ML-r²SCAN+rVV10 predicts that BaSi3Te4 (Cmce) has an electron effective mass of 0.39 electron masses. ML-r²SCAN+rVV10 predicts that AlPSb$_2$Sr$_3$ (Cmce, #64) has an electron effective mass of 0.42 electron masses. ML-r²SCAN predicts that BaCl$_4$Hg$_3$O$_2$ (P23, #195) has an electron effective mass of 0.45 electron masses. ML-r²SCAN predicts that CdF$_7$Rb$_3$ (C2/m, #12) has an electron effective mass of 11.8 electron masses. ML-r²SCAN+rVV10 gives C$_{12}$H$_{10}$N$_2$O$_4$S (P$\bar{1}$, #2) an electron effective mass of 7.4 electron masses. ML-r²SCAN gives H$_2$O$_8$P$_2$Si (P1, #1) an electron effective mass of 0.54 electron masses. ML-r²SCAN predicts that BiHf$_2$O$_8$Ta (C2/c, #15) has an electron effective mass of 1.67 electron masses. ML-r²SCAN+rVV10 gives O$_{12}$Pr$_6$Pu (R$\bar{3}$, #148) an electron effective mass of 23.2 electron masses. ML-r²SCAN gives BGaHfO$_5$ (P2$_1$, #4) an electron effective mass of 0.75 electron masses. ML-r²SCAN+U+rVV10 predicts that F$_{11}$Ni$_6$O (Cm, #8) has an electron effective mass of 16.2 electron masses. ML-r²SCAN+rVV10 gives C$_{21}$H$_{17}$NO (P4/nmm, #129) an electron effective mass of 5.3 electron masses. ML-r²SCAN gives tetragonal ClPr3Se8Si2 (P4_2/m) an electron effective mass of 0.98 electron masses. ML-r²SCAN+rVV10 gives C11H16Br3N3OV (P21) an electron effective mass of 24.1 electron masses. ML-r²SCAN, without spin-orbit coupling, over all directions gives Ge$_2$HfSiTe$_8$ (P1, #1) an electron effective mass of 0.53 electron masses. ML-HSE06 with spin-orbit coupling where it matters, over all directions gives Al$_2$As$_2$CdTe (Cmc2$_1$, #36) an electron effective mass of 0.182 electron masses. ML-r²SCAN predicts that BeK$_2$O$_6$Si$_2$ (Fdd2, #43) has an electron effective mass of 0.50 electron masses.